Rough figures, taken from calculations and perturbed at random.

Q: What is the approximate r2SCAN meta-GGA unrelaxed work of separation for Zn3Os on top of amorphous silica (remark: a learned potential made the glass)? A: about 0.44 J/m².
The predicted ΔE_seg (bulk reference) for the P-for-Ge substitution on the amorphous side of the Ti0.50(Si,Ge)0.50/Si0.5Ge0.5 junction (sample 4, site 3, local environment: 4 Ti, 2 Ge, 1 Si), using approximate r2SCAN (Ansatz, unrelaxed), is -1.2 eV.
We consider S migration by the vacancy mechanism in BN (P63/mmc, hexagonal, on N's site, paired with a vacancy of N, charge +2) (remark: The guest and the vacancy have formal charges of one sign, so they may repel, and be kept together only by the definition; At the highest saddle the closed shell isn't the lowest electronic state), for which the approximate HSE06 hybrid DFT highest transition state energy for dopant hopping is 4.63 eV.
Density functional theory with approximate PBE0 puts the (0/-) level relative to the valence band maximum for a vacancy of O next to a vacancy of O in α-quartz SiO2 (P3221) at about 7.75 eV.
What does approximate r2SCAN meta-GGA give for the E_mig within the (0 0 1) plane of F(i) diffusion in bulk 2H-MoS2 (q=-1) (remark: r2SCAN's barrier changed by -0.11 eV from the smaller supercell to the larger, so it may not be converged in the cell's size)? about 1.19 eV.
Result for Hf(i) diffusion in θ-Al2O3 (q=+2) (remark: r2SCAN's barrier changed by +0.30 eV from the smaller supercell to the larger, so it may not be converged in the cell's size), approximate r2SCAN meta-GGA level, upper bound for the barrier height of long-range 3-D migration: about 2.82 eV.
With exchange and correlation described by approximate HSE06 hybrid DFT, the metastable (0/-) level relative to the valence band maximum for P incorporated on the Si sublattice (PSi) in sinoite (Si2N2O) is about 4.14 eV.
In approximate r2SCAN+rVV10 with HSE06 band edges, the valence band offset E_v(GaS) − E_v(WTeSe) associated with a vertical WTeSe/gallium(II) sulfide heterostructure of monolayers (remark: this method failed a lab check: barrier for holes) is about -1.84 eV.
Approximate r2SCAN meta-GGA predicts the energy of partitioning from GaAs into In0.25Ga0.75As for the copper interstitial at the interface between In0.25Ga0.75As and the GaAs(001) substrate (areal density 1.56 × 10¹⁴ cm⁻²) to be -0.15 eV.
Evaluating the complex binding energy (> 0 is attractive) for (C(O)–Ti(Hf))³⁻ formed from C(O)²⁻ + Ti(Hf)⁻ for a Ti–C defect pair (TiHf–CO) in polar orthorhombic HfO2 (Pca2_1) with approximate HSE06 hybrid DFT gives about -0.37 eV.
What does approximate r2SCAN (VASP, relaxed, spin orbit: False) give for the ΔE_seg (bulk reference) of Sn_Si at the a-Hf0.50Si0.50/Si contact (sample 3, plane 2, site 2, neighbours: 1 Hf, 4 Si)? about -0.31 eV.
At the approximate HSE06 hybrid DFT level, the complex binding energy (> 0 is attractive) for neutral defects for an Y–C defect pair (YZr–CO) in HfZrO4 (Pc, alloy with ordered site occupancy) is 2.4 eV.
